ML estimates for real and hypothetical materials (not first-principles results):

Within ML-PBEsol+U, YFeCo2PoO9 in Cm (remark: without LO-TO splitting) is found to have a highest Γ-point phonon frequency of 669 cm⁻¹.
Within ML-r2SCAN+U, TiTa2O7 in I213 (remark: without LO-TO splitting) is found to have a highest Γ-point phonon frequency of 980 cm⁻¹.
Mg6Be9Bi10P20 in Pna21 was studied in ML-r2SCAN+rVV10 (remark: without LO-TO splitting), where its highest Γ-point phonon frequency equals 579 cm⁻¹.
Within ML-r2SCAN meta-GGA, BeAlBTe2Se2 in I-4 (remark: without LO-TO splitting) is found to have a highest Γ-point phonon frequency of 589 cm⁻¹.
Within ML-r2SCAN meta-GGA, Mg2Ti3Cr3C2 in P4/m (remark: without LO-TO splitting) is found to have a highest Γ-point phonon frequency of 651 cm⁻¹.
Within ML-r2SCAN meta-GGA, TlSnHF6 in P1 (remark: without LO-TO splitting) is found to have a highest Γ-point phonon frequency of 2458 cm⁻¹.
Within ML-r2SCAN+rVV10, KSbSeS in P1 (remark: without LO-TO splitting) is found to have a highest Γ-point phonon frequency of 319 cm⁻¹.
MgMo2O7 in Pa-3 was studied in ML-r2SCAN meta-GGA (remark: without LO-TO splitting), where its highest Γ-point phonon frequency equals 1028 cm⁻¹.
AgMgGe22O46 in P2/m was studied in ML-r2SCAN meta-GGA (remark: without LO-TO splitting), where its highest Γ-point phonon frequency equals 870 cm⁻¹.
RuSb2O6 in Amm2 was studied in ML-r2SCAN+U (remark: without LO-TO splitting), where its highest Γ-point phonon frequency equals 763 cm⁻¹.
Sr2ZnAlO4F in Fmmm was studied in ML-r2SCAN meta-GGA (remark: without LO-TO splitting), where its highest Γ-point phonon frequency equals 820 cm⁻¹.
CaCN3H3 in P63/m was studied in ML-r2SCAN meta-GGA (remark: without LO-TO splitting), where its highest Γ-point phonon frequency equals 3595 cm⁻¹.
GdTlO2 in R-3m was studied in ML-r2SCAN meta-GGA (remark: without LO-TO splitting), where its highest Γ-point phonon frequency equals 467 cm⁻¹.
Within ML-PBEsol+U, ZnTa2S6 in Pbcn (remark: without LO-TO splitting) is found to have a highest Γ-point phonon frequency of 440 cm⁻¹.
Ag3Ga3GeSe8 in P-4 was studied in ML-r2SCAN+rVV10 (remark: without LO-TO splitting), where its highest Γ-point phonon frequency equals 282 cm⁻¹.
Within ML-HSE06 hybrid DFT, NaAgZrO3 in R3c (remark: without LO-TO splitting) is found to have a highest Γ-point phonon frequency of 714 cm⁻¹.